Neural-network predictions for materials that may not exist (not first-principles results)

When a film of barium(110) on barium oxide (001) is calculated with ML-r2SCAN+rVV10 (remark: this method failed a lab check), the separation work is 0.51 J/m^2.